Machine-learning estimates, not calculations

With ML-HSE06, we obtain for Mo on Hf's site next to Sr on Hf's site in ferroelectric orthorhombic HfO2 (remark: shallow levels aren't counted) a ε(-4/-5) above the valence band maximum of 5.55 eV.